Estimates, from a fitted model

For each compound: ML-estimated band gap [electronvolts]; ML-estimated Debye temperature [K]
LiSmSnSe1.6S2.4: 2.01, 229
ErSI: 3.55, 166
Ce2CoO4: 2.46, 380
Ag1.97Au0.03MnTeO6: 1.62, 283
In2Cu0.9Ag0.1S3.5: 1.44, 251
Nb0.75Ta0.25CuO3: 1.84, 331
SrCuSeO: 1.02, 253
Rb2PtO2 (Immm): 2.08, 245